Within ML-r2SCAN+rVV10, Te62Ge29Sb9 glass (remark: a learned potential made the glass) is found to have a ΔE_f of 0.05 eV atom⁻¹. The (001) facet of orthorhombic Y6Ru2Al in Immm was studied in ML-PBEsol, where its work function φ equals 3.04 eV. amorphous Co63Fe19Ga18 was studied in ML-r²SCAN (remark: a learned potential made the glass; the modulus is about 15% above a fully relaxed glass's), where its Young's modulus equals 142 GPa. the β-Ga2O3(100)/LaRh2 interface was studied in ML-r²SCAN, where its interface energy equals -1.86 J m-2. monoclinic HoAl3Si9Pb3O28 in C2/c was studied in ML-r2SCAN0 (remark: without LO-TO splitting), where its highest phonon wavenumber at q = 0 (without LO–TO splitting) equals 1237 cm⁻¹. Within ML-r²SCAN, the (101) facet of tetragonal Ti4MnIn2Tl in P4/mmm is found to have a work function φ of 4.07 eV. rhombohedral Li2CaGeSeS3 in R3m was studied in ML-r²SCAN, where its heat of formation equals -1.33 eV atom⁻¹. Within ML-r2SCAN+rVV10, Ti2AlN(0001)/TeO3(01-12) (remark: this method failed a lab check) is found to have an ideal work of separation (W_sep) of 6.96 J m-2. Within ML-r²SCAN, the (201) surface of Ba2CaPt2 in P4/mbm is found to have a work function φ of 2.44 eV. Within ML-r²SCAN, Hf5Si3 on 3C-SiC(001) is found to have an interface energy of 1.95 J m-2. Within ML-r²SCAN, Ca3NiGe3Ir6Pd2 in Cmcm is found to have a heat of formation of -0.53 eV atom⁻¹. Within ML-r²SCAN, rhombohedral NiZr3O7 in R-3 is found to have a heat of formation of -3.20 eV atom⁻¹.